Ti2AlN on GaSb(001); ML-r2SCAN; interface energy: -0.01 J/m²
Ba₆Bi₂Sb₂S₁₅ (Aem2); ML-r2SCAN and r2SCAN+rVV10; static dielectric constant: 15.6
Ti₃SiC (Cmcm), (130) facet; ML-r2SCAN; adsorption energy of O by r2SCAN: -3.07 eV
Si₀.₇₁₈₇₅Ge₀.₂₈₁₂₅/Si on a (110) In₀.₀₆₂₅Al₀.₉₃₇₅As substrate; ML-HSE06 with spin–orbit coupling (remark: this method failed a lab check); electron barrier from the first layer into the second: -0.15 eV